Approximate values from a learned model (not calculations)

We ran ML-r2SCAN+U on rhombohedral Sr6AlCr(BO3)6 (space group R-3) and found that its electron mass (along c) is 12.2 m_e. We ran ML-r2SCAN+U on monoclinic Na3V(BO3)(PO4) (space group P21/m) and found that its electron mass (along c) is 10.8 m_e.